Q: What does ML-r2SCAN+rVV10 with HSE06 band edges give for ZrW2(100) deposited on SrAs(10-10) (remark: this method failed a lab check)?
A: The p-type SBH is 0.71 eV.

Task: estimate the ML-r2SCAN+rVV10 with HSE06 band edges result for TaRu(101) deposited on ZnAs(100) (remark: this method failed a lab check).
Answer: p-type SBH 0.31 eV

Q: What does ML-r2SCAN+rVV10 with HSE06 band edges give for NbGe2(10-11) deposited on GaSb(110) (remark: this method failed a lab check)?
A: The p-type SBH is 0.17 eV.

Q: What does ML-r2SCAN+rVV10 with HSE06 band edges give for PdCoO2(0001) deposited on ZnTe(110) (remark: this method failed a lab check)?
A: The p-type SBH is 1.02 eV.